Estimates, from a fitted model

Columns: ML-estimated band gap [eV]; ML-estimated θ_D [kelvins]; ML-estimated temperature of fusion [K]; ML-estimated shear modulus [GPa]; ML-estimated heat of formation [eV/atom]
rhombohedral Si0.85Ge0.15BiTe3 (R-3, no. 148) 0.25 162 869 14.5 -0.19
ZnSe0.94Te0.06 2.52 274 1703 28.5 -0.8
Be2La1.2Tb0.8O5 5.58 494 1964 80 -3.5
GaCrTm2O6 3.34 493 2309 94 -3.2
Mn0.64Zn0.36SiN2 3.70 701 1854 97 -1.0
SnLiKS3 2.80 232 915 12.1 -1.1
LaRbGeTe4 1.32 135 1078 9.3 -1.0
trigonal YbRb2TlP2O8 (P-3m1, no. 164) 3.48 303 1390 29.2 -2.7
Cu0.92Pd0.08Cl2 1.99 178 586 8.2 -0.72
PNbO4 3.09 454 1220 44.3 -2.7
WSe1.8S0.2 1.66 240 1601 38.4 -0.65
Mg3OSe2 4.20 409 1801 46.9 -2.0
NbCdNO2 2.32 398 1616 66 -1.7
FeGd3O6 3.29 403 2187 63 -3.3
Te0.04Se0.96 1.73 153 505 10.2 0.02
BaGa2Si0.95O0.05S6 3.76 284 1321 23.1 -1.3